These calculated values have been blurred a little, so none is exact

approximate HSE run on 3C-SiC, silicon vacancy defect next to boron incorporated on the carbon sublattice (remark: B_C–v_Si(+1) can rearrange into a lower defect; v_Si can rearrange into a lower defect) finished: pair binding energy (B_C (q = +1) + v_Si (q = 0) -> (B_C–v_Si) (q = +1), energy cost of separating the pair) = 1.56 eV
approximate HSE run on baddeleyite-type HfO2, strontium incorporated on the hafnium sublattice next to fluorine incorporated on the oxygen sublattice (remark: the host may rearrange around F_O–Sr_Hf(+1); the host may rearrange around Sr_Hf(0)) finished: pair binding energy (F_O (q = +1) + Sr_Hf (q = 0) -> (F_O–Sr_Hf) (q = +1), energy cost of separating the pair) = 0.67 eV